Machine-learning estimates, not calculations

sapphire (Al2O3), Zr_Al substitution beside Fe at an Al site
functional: ML-estimated HSE06
remark: shallow levels aren't counted
ε(+1/0) referenced to the valence band edge: 3.43 eV

monoclinic HfO2, nearest-neighbor pair of a F_O substitution and a C atom occupying a Hf site
functional: ML-predicted HSE06
remark: shallow levels aren't counted
transition level for -3/-5 relative to the VBM: 5.27 eV